Surrogate-model predictions for possibly hypothetical materials (not calculations).

| crystal | method | remark | E [GPa] |
|---|---|---|---|
| amorphous Ge80Al20 oxide | ML-r2SCAN+rVV10 | a learned potential made the glass | 53 |